Surrogate-model predictions

Formula, Functional, Remark, Interface separation energy [J/m2]
hexagonal tantalum diboride (0001) grown on cubic indium phosphide (111)B, ML-estimated r2SCAN+rVV10, this method failed a lab check: work of separation, 3.65
hexagonal dihafnium sulfide (0001) grown on tetragonal MnIr(112), ML-estimated r2SCAN+rVV10, -, 4.34
tetragonal tantalum phosphide (103) grown on cubic Laves phase ScNi₂(110), ML-estimated r2SCAN+rVV10, -, 3.61
tetragonal CoGa₃(111) grown on hexagonal cobalt(101̄0), ML-estimated r2SCAN+rVV10, -, 3.22